| formula | space group | method | plasma energy ħω_p [eV] |
|---|---|---|---|
| monoclinic CaPtSi | #14 | ML-r2SCAN | 2.73 |
| cubic Ac6AlNi2Pd2S11 | #225 | ML-r2SCAN | 1.24 |
| monoclinic NpMn3AlB4Ir3 | #12 | ML-r2SCAN | 1.98 |
| orthorhombic Ga2Co2Ni3Ag3 | #65 | ML-r2SCAN | 4.62 |